Estimates for ideal, clean interfaces

When P2/c Lu2WO6(101) on P-43m Cu3VS4(110) is calculated with estimated r2SCAN+rVV10, the separation work is 0.96 J m-2. When TiAl(101) on LaB6(111) (calcium hexaboride structure) is calculated with estimated r2SCAN+rVV10 (remark: this method has passed no lab check, and failed one on pairs that react), the ideal work of separation (W_sep) is 2.81 J m-2.